According to ML-r²SCAN+rVV10 with HSE06 band edges, the orthorhombic KAuO₂ (001)/trigonal GeO₂ (10-11) interface has a VBO (film − the substrate) of 4.42 eV. At the ML-r²SCAN with HSE06's shift level, Hf₀.₅La₀.₃₅Ta₀.₁₅O₀.₉₉N₀.₆₀₇ glass (remark: a learned potential made the glass; this method failed a lab check) shows a predicted E_Tauc of 3.43 eV. At the ML-r2SCAN level, ZrTa(PO₄)₃ (01-12) in R3c, rhombohedral shows a VBM depth below vacuum of 8.33 eV. At the ML-r²SCAN+rVV10 level, C₁₃H₉NAl₂ in P2₁, monoclinic shows an electron band mass of 5.1 m0. At the ML-r2SCAN level, Ir₂Rh in Aea2, orthorhombic shows an E_form of 0.02 eV/atom. At the ML-r²SCAN+rVV10 level, the hexagonal CuScO₂ (10-10)/B3 BeTe (110) interface (remark: this method failed a lab check) shows a W_sep of 0.71 J/m2. According to ML-r²SCAN+rVV10, KLiPbO₂ in C2/m, monoclinic has a hole effective mass of 3.11 m0. At the ML-r2SCAN level, Ba₄PS₂ in Cmcm, orthorhombic shows an intrinsic resistivity at 300 K of 137 μΩ·cm. According to ML-r²SCAN+rVV10, C₁₈H₂₀Ag₂N₈ (11-20) in P-3, trigonal has a VBM depth below vacuum of 5.44 eV. According to ML-r²SCAN+rVV10, the cubic BaS (100)/orthorhombic RbO (013) interface, fit 3 (remark: this method failed a lab check) has a W_sep of 0.23 J/m2. At the ML-r²SCAN+rVV10 level, the NiSi₂ (110)–1L PdSe₂ interface shows a work per unit area to rigidly separate the interface of 1.46 J/m2. According to ML-r2SCAN, ZnSiO3 in R-3 has an ε∞ of 3.53. According to ML-r²SCAN+rVV10, the high-temperature BaSiO₃ (001)/orthorhombic Si₂N₂O (100) interface, fit 2 (remark: this method failed a lab check) has a W_sep of 2.06 J/m2. At the ML-r²SCAN+rVV10 level, Na2ZnGeSe4 in I-4 shows an electron band mass of 0.35 m0. At the ML-r²SCAN with HSE06 band edges level, the point defect v(Sn) in BaAg₂SnS₄ in I222, orthorhombic (in the growth that favours it most) (remark: further charges may be stable) shows a formation energy for EF in the middle of the band gap of 0.81 eV. At the ML-r²SCAN+U level, paired Cu-on-Al and Al-on-Cu antisites in Cu₃AlO₆ in Pmma, orthorhombic (charge: 0) shows an energy required to interchange two atoms on nearby lattice sites of 0.33 eV.